Estimated by a model fitted to DFT

At the estimated HSE06 level, Lu on Hf's site next to a vacancy of Hf in monoclinic HfO2 in P21/c shows a binding energy (positive if they attract) (Lu_Hf(-1) + v_Hf(0) → Lu_Hf–v_Hf(-1)) of 0.25 eV.

According to ML-predicted HSE06, a vacancy of Al next to interstitial Li in alpha-Al2O3 in R-3c has a binding energy (positive if they attract) (v_Al(+2) + Li_i(+1) → v_Al–Li_i(+3)) of 0.49 eV.